# Output of a DFT surrogate for real and hypothetical materials

Calculations on the (11-20) surface of La7Sn3SbMoO18 in R-3 (from the bulk band edges) with ML-r²SCAN+rVV10 yield a VBM depth below vacuum of 3.2 eV. Calculations on a (100)-oriented sodium aluminum molybdate surface in No. 15 (from the bulk band edges) with ML-DFT (r2SCAN) yield a VBM depth below vacuum of 8.0 eV. Calculations on a (021)-oriented Lu1 Mo1 O12 P3 surface in No. 26 (from the bulk band edges) with ML-r²SCAN+U yield a VBM depth below vacuum of 9.0 eV. Calculations on the (100) surface of Tl2TiF5 in Pnma (from the bulk band edges) with ML-r²SCAN+U yield a VBM depth below vacuum of 4.2 eV. Calculations on a (010)-oriented Mn1 Rb2 S6 Si2 surface in No. 14 (from the bulk band edges) with ML-r²SCAN+rVV10 yield a VBM depth below vacuum of 4.9 eV. With ML-DFT (r2SCAN), we obtain for a (010)-oriented Mn1 O8 Ti3 surface in No. 71 (from the bulk band edges) a VBM depth below vacuum of 7.6 eV. With ML-DFT (r2SCAN), we obtain for the (100) surface of CuHf3O8 in P21/c (from the bulk band edges) a VBM depth below vacuum of 6.8 eV. Calculations on the (010) surface of LiNi(CO3)(OH) in Pmn21 (from the bulk band edges) with ML-hybrid DFT (HSE06) yield a VBM depth below vacuum of 6.6 eV. Calculations on a (100)-oriented Ca2 F6 Zn1 surface in No. 64 (from the bulk band edges) with ML-hybrid DFT (HSE06) yield a VBM depth below vacuum of 9.9 eV. With ML-hybrid DFT (HSE06), we obtain for a (110)-oriented Bi1 Fe1 O5 Sr2 surface in No. 36 (from the bulk band edges) a VBM depth below vacuum of 5.1 eV. Calculations on the (20-1) surface of SrCO3 in C2/m (from the bulk band edges) with ML-DFT (r2SCAN) yield a VBM depth below vacuum of 6.1 eV. Calculations on a (0001)-oriented K2 Pd3 Se6 Sn1 surface in No. 166 (from the bulk band edges) with ML-hybrid DFT (HSE06) yield a VBM depth below vacuum of 3.9 eV. With ML-hybrid DFT (HSE06), we obtain for a (110)-oriented Cd1 Hf1 S5 Sr2 surface in No. 36 (from the bulk band edges) a VBM depth below vacuum of 6.2 eV. Calculations on the (0001) surface of CaSr2O3 in P-3m1 (from the bulk band edges) with ML-DFT (r2SCAN) yield a VBM depth below vacuum of 3.4 eV. Calculations on the (110) surface of MgZn3Se2S2 in Imm2 (from the bulk band edges) with ML-DFT (r2SCAN) yield a VBM depth below vacuum of 6.2 eV. With ML-DFT (r2SCAN), we obtain for a (110)-oriented Gd2 O8 Si1 Y2 surface in No. 36 (from the bulk band edges) a VBM depth below vacuum of 5.4 eV. Calculations on a (001)-oriented As1 Cd1 Ge1 N1 surface in No. 24 (from the bulk band edges) with ML-hybrid DFT (HSE06) yield a VBM depth below vacuum of 5.4 eV. With ML-DFT (r2SCAN), we obtain for a (201)-oriented Ce2 Li3 Se6 Y1 surface in No. 12 (from the bulk band edges) a VBM depth below vacuum of 3.9 eV. With ML-DFT (r2SCAN), we obtain for a (101)-oriented Hg1 O2 Rb2 surface in No. 139 (from the bulk band edges) a VBM depth below vacuum of 3.2 eV. Calculations on a (010)-oriented In1 Na1 Rb2 Sb2 surface in No. 64 (from the bulk band edges) with ML-r²SCAN+rVV10 yield a VBM depth below vacuum of 2.3 eV. With ML-hybrid DFT (HSE06), we obtain for the (114) surface of Pr8SeS7O32F8 in I-4 (from the bulk band edges) (remark: 4f levels left out) a VBM depth below vacuum of 8.3 eV. With ML-hybrid DFT (HSE06), we obtain for a (001)-oriented As1 Ca10 N14 Pa5 surface in No. 2 (from the bulk band edges) a VBM depth below vacuum of 2.9 eV. With ML-hybrid DFT (HSE06), we obtain for a (10-1)-oriented Na6 O12 V4 Zn1 surface in No. 12 (from the bulk band edges) a VBM depth below vacuum of 4.5 eV. Calculations on the (101) surface of Na3BaHP2O8 in P-1 (from the bulk band edges) with ML-hybrid DFT (HSE06) yield a VBM depth below vacuum of 6.5 eV. With ML-DFT (r2SCAN), we obtain for the (010) surface of BiMgF5 in Immm (from the bulk band edges) a VBM depth below vacuum of 8.1 eV. With ML-DFT (r2SCAN), we obtain for a (010)-oriented Mg1 N3 Sb1 Zn1 surface in No. 1 (from the bulk band edges) a VBM depth below vacuum of 5.4 eV. Calculations on a (010)-oriented Ag5 F2 Se4 V1 surface in No. 38 (from the bulk band edges) with ML-hybrid DFT (HSE06) yield a VBM depth below vacuum of 6.1 eV. Calculations on a (10-10)-oriented Ga12 Li3 P10 Sb9 surface in No. 176 (from the bulk band edges) with ML-hybrid DFT (HSE06) yield a VBM depth below vacuum of 4.6 eV. With ML-DFT (r2SCAN), we obtain for a (011)-oriented Ag2 F2 Hf1 O6 Se2 surface in No. 64 (from the bulk band edges) a VBM depth below vacuum of 6.1 eV. Calculations on a (101)-oriented Ba2 Hg1 Se3 surface in No. 62 (from the bulk band edges) with ML-hybrid DFT (HSE06) yield a VBM depth below vacuum of 4.7 eV. Calculations on the (11-2) surface of Ni5Te2O12 in C2 (from the bulk band edges) with ML-r²SCAN+U yield a VBM depth below vacuum of 6.7 eV. Calculations on a (001)-oriented Ca1 Mo2 O11 Se2 surface in No. 2 (from the bulk band edges) with ML-hybrid DFT (HSE06) yield a VBM depth below vacuum of 8.2 eV.